At the ML-r²SCAN level, Ba<sub>2</sub>LaMg<sub>3</sub>Al<sub>4</sub>Ga<sub>5</sub>Fe<sub>7</sub> in P1 shows an imaginary part of the interband dielectric function at 1.25 eV of 28.5.
At the ML-r²SCAN level, Mn<sub>4</sub>V<sub>2</sub>SiBi in P4/mmm shows an imaginary part of the interband dielectric function at 1.25 eV of 24.0.
According to ML-r²SCAN, Sr17Mg5Tl9Ag5 in P1 has an imaginary part of the interband dielectric function at 1.25 eV of 28.8.
At the ML-r²SCAN level, NiZn<sub>11</sub> in I4<sub>1</sub>/amd shows an imaginary part of the interband dielectric function at 1.25 eV of 59.5.
At the ML-r²SCAN level, Sr<sub>2</sub>PtCu in Amm2 shows an imaginary part of the interband dielectric function at 1.25 eV of 13.5.
At the ML-r²SCAN level, Cu<sub>5</sub>Te<sub>4</sub> in I4/m shows an imaginary part of the interband dielectric function at 1.25 eV of 10.5.
At the ML-r²SCAN level, SrAlB<sub>4</sub> in Cmmm shows an imaginary part of the interband dielectric function at 1.25 eV of 11.5.
At the ML-r²SCAN level, AgAl<sub>3</sub> in Fm-3m shows an imaginary part of the interband dielectric function at 1.25 eV of 43.0.